At the ML-HSE06 hybrid DFT level, CeAc2NiO6 (space group C2/m, #12) shows a static dielectric constant ε_0 of 26.
According to ML-r2SCAN meta-GGA, amorphous In60Ta28Ge12 oxide (remark: a learned potential made the glass) has a static dielectric constant ε_0 of 16.
According to ML-r2SCAN meta-GGA, a (021)-oriented surface of La2Ni5Pt5 (space group Pmmm, #47) has a work function Φ of 3.9 eV.
According to ML-r2SCAN meta-GGA, HgCd2ZnSb4 (space group P21) has a bulk modulus B of 46 GPa.
According to ML-HSE06 hybrid DFT, C on P's site in In7AlP8 (space group F-43m) (remark: further charges may be stable) has a (0/1-) CTL above the VBM of 0.1 eV.
At the ML-r²SCAN+U, with HSE06's ε∞ level, La3Al3Tl4Mo2F28 (space group P21, #4) shows a static dielectric constant ε_0 of 13.
According to ML-r²SCAN+rVV10 with HSE06 band edges, orthorhombic GeSe (100)/orthorhombic AlInN2 (010) [wurtzite (10-10)] has a hole barrier from the film into the substrate of 1.4 eV.
According to an ML model of the study of a defect (r²SCAN, against HSE06's band edges), interstitial Ni (Ni(i)) in Mg2AsN3 (space group Cmc21, #36) (remark: further charges may be stable) has an E_f(defect) at E_F = (E_V + E_C)/2 for the most favorable chemical potentials of 4.0 eV.
At the ML-HSE06+SOC level, the In0.125Ga0.875As0.625Sb0.375–Zn0.125Mg0.875S0.625Te0.375 heterointerface, coherently strained to (001)-oriented InAs (remark: this method failed a lab check) shows an electron barrier from the first layer into the second layer of 1.0 eV.
According to ML-r2SCAN meta-GGA, a-SiO2/a-HfO2 (oxide layer: 50% La + 50% Lu, 10.9×10¹⁴ cations/cm²) (remark: a learned potential made the glass; this method failed a lab check; the HfO2 is largely crystalline) has a threshold voltage shift of -0.45 V.
At the ML-r2SCAN meta-GGA level, La3Y2Fe2AuC5 (space group P-6m2) shows a plasma energy of 1.7 eV.
At the ML-r²SCAN with HSE06 band edges level, an YIr contact on β-Ga2O3 (-201) (remark: this method failed a lab check) shows an electron injection barrier of -0.2 eV.
According to ML-r2SCAN meta-GGA, Fe3Ni2Si3 (space group P1, #1) has a plasma energy of 1.8 eV.
At the ML-r²SCAN+rVV10 level, hexagonal Ti (0001) covered by hexagonal La (0001) (remark: this method failed a lab check) shows a W_sep of 2.7 J/m^2.
At the ML-r²SCAN+rVV10 level, B–Sc–O–N glass (33.6 at.% B, 11.8 at.% Sc, 27.3 at.% O and 27.3 at.% N) (remark: a learned potential made the glass) shows an energy of formation ΔE_f of -2.0 eV per atom.
At the ML-r²SCAN with HSE06 band edges level, interstitial Li in MgS (space group R3m) (remark: further charges may be stable) shows a (1+/0) CTL above the VBM of 4.4 eV.